These calculated values have been blurred a little, so none is exact

1. monoclinic HfO2, complex of Ba replacing a Hf atom and an Y_Hf substitution: approximate HSE06 (remark: Ba_Hf–Y_Hf(0) has rearranged away from the named sites; the host may rearrange around Ba_Hf–Y_Hf(0); the host may rearrange around Ba_Hf(+1); a lower state of Ba_Hf(+1) may be missing) fixed-charge binding energy for Ba_Hf(+1) + Y_Hf(-1) → Ba_Hf–Y_Hf(0) 0.59 eV
2. Al2O3, Ge on Al moving with a neighbouring V_Al, q = -2, θ-phase: approximate r2SCAN kinetic barrier to long-range diffusion (along [0 1 0]) 3.27 eV
3. β-Ga2O3, nearest-neighbor pair of Li in place of one Ga atom and Fe on the Ga site: approximate HSE06 binding energy (positive if they attract) (Fe_Ga(0) + Li_Ga(+1) → Fe_Ga–Li_Ga(+1)) 0.25 eV
4. α-quartz SiO2, interstitial H, q = -1: approximate r2SCAN migration barrier (along [0 0 1]) 0.1 eV
5. 4H-SiC, nearest-neighbour pair of one C atom in place of a host Si atom and Mg substituting for Si: approximate HSE06 binding energy (positive if they attract) (between neutral defects) 0.59 eV
6. wurtzite GaN (P63mc), nearest-neighbour configuration of H at an interstitial site and Fe at a site normally held by Ga: approximate HSE06 binding energy (positive if they attract) (Fe_Ga(-1) + H_i(+1) → Fe_Ga–H_i(0)) 1.18 eV
7. monoclinic ZrO2 (P21/c), Sc_Zr substitution next to Si replacing a Zr atom: approximate HSE06 (remark: the host may rearrange around Sc_Zr–Si_Zr(+2); the host may rearrange around Sc_Zr(+1)) pair binding energy for a Fermi level at the host's own trapped hole's level 0.34 eV
8. Si-I, N on Si's site next to interstitial C: approximate HSE06 binding energy for N_Si(0) + C_i(0) → N_Si–C_i(0) 3.58 eV